Properties predicted by machine learning for materials that may not exist (not calculations).

ML-r2SCAN+rVV10 predicts that NaLiThSeS2 [Cmcm] has a valence-band hole effective mass of 1.6 m0.
ML-r2SCAN gives monoclinic K<sub>2</sub>Mg<sub>2</sub>O<sub>3</sub> [P2<sub>1</sub>/c, no. 14] a valence-band hole effective mass of 5 m0.
ML-r2SCAN+rVV10 predicts that monoclinic AgBi(IO<sub>3</sub>)<sub>4</sub> [Cc, no. 9] has a valence-band hole effective mass of 11 m0.
ML-r2SCAN gives Y2BiInO7 [P1] a valence-band hole effective mass of 4 m0.
ML-r2SCAN+rVV10 gives trigonal C<sub>4</sub>H<sub>8</sub>AgBF<sub>4</sub>S<sub>2</sub> [P3, no. 143] a valence-band hole effective mass of 4 m0.
ML-r2SCAN+rVV10 predicts that monoclinic C<sub>6</sub>H<sub>6</sub>Br<sub>3</sub>N [P2<sub>1</sub>/m, no. 11] has a valence-band hole effective mass of 4 m0.
ML-r2SCAN+rVV10 gives rhombohedral Zn<sub>4</sub>Se<sub>3</sub>S [R3m, no. 160] a valence-band hole effective mass of 0.7 m0.
ML-r2SCAN gives CsVO2(MoO4) [Pbcm] a valence-band hole effective mass of 6 m0.
ML-r2SCAN gives pyrochlore Y<sub>2</sub>Pt<sub>2</sub>O<sub>7</sub> a valence-band hole effective mass of 1.8 m0.
ML-r2SCAN+rVV10 gives cubic NaSbTe<sub>2</sub> [Fd-3m, no. 227] a valence-band hole effective mass of 1.0 m0.
ML-r2SCAN+rVV10 gives triclinic BaLuCd<sub>7</sub>Ag<sub>3</sub>Se<sub>2</sub>S<sub>9</sub> [P-1, no. 2] a valence-band hole effective mass of 1.1 m0.
ML-r2SCAN+rVV10 predicts that monoclinic Cs<sub>3</sub>K<sub>2</sub>Rb<sub>6</sub>NaF<sub>12</sub> [P2/m, no. 10] has a valence-band hole effective mass of 5 m0.